Estimated by a model fitted to DFT

| compound | space group | system | theory | result |
|---|---|---|---|---|
| cubic CdTe | - | Be_Cd substitution paired with a V_Cd vacancy | ML-estimated HSE06 | complex binding energy with E_F at mid-gap 0.02 eV |
| diamond cubic Si | Fd-3m | Pt_Si substitutional defect and Ru occupying one Si site on neighbouring sites | surrogate HSE06 | binding energy with pair and constituents neutral 1.35 eV |
| monoclinic HfO2 | - | complex of substitutional Sr on the Hf sublattice and a Co interstitial | ML-predicted HSE06 | binding energy (positive if they attract) (Sr_Hf(-2) + Co_i(+2) → Sr_Hf–Co_i(0)) 1.3 eV |
| 4H-SiC | - | nearest-neighbour configuration of N at a site normally held by C and one H atom in place of a host Si atom | estimated HSE06 | fixed-charge binding energy for H_Si(-2) + N_C(+1) → H_Si–N_C(-1) 2.03 eV |